# Values estimated by a neural network for possibly hypothetical materials (not first-principles results)

Task: estimate the ML-r2SCAN+rVV10 result for Re2Se3S (No. 2) (temperature: 300).
Answer: κL (avg., isotopically pure, 300 K, r2SCAN-BTE) 25.3 W/m-K